Rough figures, taken from calculations and perturbed at random.

This section concerns B for Si in plane 1 (site 2, with 1 Hf and 3 Si as neighbours) at a contact of amorphous Hf0.50Si0.50 on Si, sample 4, whose segregation energy from the bulk in approximate HSE06+SOC is about -0.95 eV.
At the approximate DFT (r2SCAN) level, the lowest energy found relative to the nearest pair (charge -2, 4.18 Å apart) for the La-N pair (La_Hf–N_O) in o-hafnium oxide (Pca21) is -0.20 eV.
At the approximate DFT (r2SCAN) level, the segregation energy (from the interior of Ge) for H_i at the Ge/Si(001) heterointerface (areal density 1.69 × 10¹⁴ cm⁻²) is -0.20 eV.
Next is substitutional Bi on the As or P site at the In0.5Al0.5As/InP(001) heterointerface (areal density 1.43 × 10¹⁴ cm⁻²), where approximate DFT (r2SCAN) puts the segregation energy (from the interior of In0.5Al0.5As) at -0.1 eV.
At the approximate r2SCAN+rVV10 with HSE06 band edges level, the electron barrier from the lower sheet into the upper for a SnS/BiTeI van der Waals heterostructure (remark: unreliable, as it has next to no gap) is 1.91 eV.
For the valence offset (film less substrate) of the CdAs2O6(10-12)/BaSe(100) heterointerface, approximate r2SCAN+rVV10 with HSE06 band edges yields -2.19 eV.
